β-Ga0.5Al1.5O3/β-Ga1.25Al0.75O3 heterostructure on a (−201) β-Ga2O3 substrate by an ML model of a dielectric-dependent hybrid + SOC (remark: this method failed a lab check) → conduction-band offset (second layer minus the first layer) -0.63 eV
Bi0.5La0.5ScO3/SrGe0.75Zr0.25O3 heterostructure on a (001) PbZr0.5Hf0.5O3 substrate by an ML model of a dielectric-dependent hybrid + SOC (remark: this method failed a lab check) → conduction-band offset (second layer minus the first layer) -0.56 eV
β-Ga2O3/β-Ga1.75Al0.25O3 heterostructure on a (−201) β-Al1.5Ga0.5O3 substrate by an ML model of a dielectric-dependent hybrid + SOC (remark: this method failed a lab check) → conduction-band offset (second layer minus the first layer) 0.20 eV
β-In0.25Al0.75GaO3/β-In0.5Al1.5O3 heterostructure on a (010) β-Al1.25Ga0.75O3 substrate by an ML model of a dielectric-dependent hybrid + SOC (remark: this method failed a lab check) → conduction-band offset (second layer minus the first layer) 0.27 eV
β-AlIn0.25Ga0.75O3/β-In0.25Ga1.75O3 on β-Al0.75Ga1.25O3(−201) by an ML model of a dielectric-dependent hybrid + SOC (remark: this method failed a lab check) → conduction-band offset (second layer minus the first layer) -0.69 eV
β-Sc0.25In0.25Y1.5O3/β-In0.25Al0.75GaO3 heterostructure on a (−201) β-Al0.5In0.25Ga1.25O3 substrate by an ML model of a dielectric-dependent hybrid + SOC (remark: this method failed a lab check) → conduction-band offset (second layer minus the first layer) -1.19 eV
SrGeO3/NaSbO3 heterostructure on a (001) CaZrO3 substrate by an ML model of a dielectric-dependent hybrid + SOC (remark: this method failed a lab check) → conduction-band offset (second layer minus the first layer) -0.05 eV
YGaO3/CaGe0.5Zr0.5O3 heterostructure on a (001) Ba0.5Sr0.5TiO3 substrate by an ML model of a dielectric-dependent hybrid + SOC (remark: this method failed a lab check) → conduction-band offset (second layer minus the first layer) 0.36 eV
La0.5Y0.5ScO3/LaSc0.75In0.25O3 on Ca0.5Pb0.5Zr0.5Hf0.5O3(001) by an ML model of a dielectric-dependent hybrid + SOC (remark: this method failed a lab check) → conduction-band offset (second layer minus the first layer) 0.18 eV
β-Al0.5In0.25Ga1.25O3/β-AlGaO3 heterostructure on a (010) β-Al1.25In0.5Ga0.25O3 substrate by an ML model of a dielectric-dependent hybrid + SOC (remark: this method failed a lab check) → conduction-band offset (second layer minus the first layer) 0.84 eV
CaTiO3/NaSbO3 heterostructure on a (001) YScO3 substrate by an ML model of a dielectric-dependent hybrid + SOC (remark: this method failed a lab check) → conduction-band offset (second layer minus the first layer) -1.48 eV
AgNbO3/KTaO3 heterostructure on a (001) SrSnO3 substrate by an ML model of a dielectric-dependent hybrid + SOC (remark: this method failed a lab check) → conduction-band offset (second layer minus the first layer) 0.65 eV
BaTi0.75Zr0.25O3/LaY0.5Ga0.5O3 heterostructure on a (001) BiSc0.75Lu0.25O3 substrate by an ML model of a dielectric-dependent hybrid + SOC (remark: this method failed a lab check) → conduction-band offset (second layer minus the first layer) 3.21 eV
Bi0.5La0.5ScO3/LaScO3 heterostructure on a (001) BaSn0.5Ge0.5O3 substrate by an ML model of a dielectric-dependent hybrid + SOC (remark: this method failed a lab check) → conduction-band offset (second layer minus the first layer) 1.46 eV
Bi0.5La0.5YO3/Pb0.5Ba0.5SnO3 heterostructure on a (001) KNbO3 substrate by an ML model of a dielectric-dependent hybrid + SOC (remark: this method failed a lab check) → conduction-band offset (second layer minus the first layer) -1.82 eV
PbZrO3/BaGe0.5Sn0.5O3 heterostructure on a (001) SrHf0.75Ti0.25O3 substrate by an ML model of a dielectric-dependent hybrid + SOC (remark: this method failed a lab check) → conduction-band offset (second layer minus the first layer) -2.42 eV